R-3m NaRhO2(0001) on P-3m1 Ge2Sb2Te5(0001)
functional: ML-r2SCAN+rVV10 with HSE06 band edges
band offset VBM(NaRhO2) − VBM(Ge2Sb2Te5): -0.7 eV

rock salt-structured LiCl(110) covered by Na(110)
functional: ML-r2SCAN+rVV10
remark: this method failed a lab check
W_sep: 0.3 J/m2

Gd(SO4)F in Pnma
functional: ML-r2SCAN meta-GGA
remark: without LO-TO splitting
highest optical phonon frequency at Γ: 1263 cm-1

K(NH3)2Br in C2/c, tungsten incorporated on the hydrogen sublattice (W_H)
functional: ML-r2SCAN with HSE06 band edges
remark: further charges may be stable
(+/0) level relative to the valence band maximum: 3.5 eV

Zr3Zn in P6/mmm
functional: ML-r2SCAN meta-GGA
estimated bandgap energy: 0.0 eV

K3SnS4 in I222, (130) slab
functional: ML-r2SCAN meta-GGA
specific surface energy: 0.2 J/m2

fluorite-structured CdF2(111) covered by Os(0001)
functional: ML-r2SCAN+rVV10 with HSE06 band edges
φ_Bn: 0.7 eV

Zn2FeSc3O8 in R-3m, (10-11) surface, from the bulk band edges
functional: ML-HSE06 hybrid DFT
ionization potential (IP): 5.7 eV

Ti2PtGe3 in Amm2
functional: ML-r2SCAN meta-GGA
compression modulus: 143 GPa

Sc2Cu2Ga in Immm
functional: ML-r2SCAN meta-GGA
ρ(300 K): 35 μΩ·cm

RaGaSb16Te4C4S6 in Pmc21
functional: ML-r2SCAN+rVV10
estimated bandgap energy: 0.0 eV

PAlS3 in P61, Si on P's site
functional: an ML model of the study of a defect (r2SCAN, against HSE06's band edges)
remark: further charges may be stable
E_form (mid-gap Fermi level, growth conditions favoring the defect): 1.3 eV